A fitted model's guesses for possibly hypothetical materials (not calculations).

Q: What does ML-r²SCAN give for YHf5Zr10O29Cl (space group P1)?
A: The distance to the next valence band is 0.376 eV.

Q: What does ML-r²SCAN+rVV10 give for GaGeBr (space group Cmcm)?
A: The distance to the next valence band is 1.135 eV.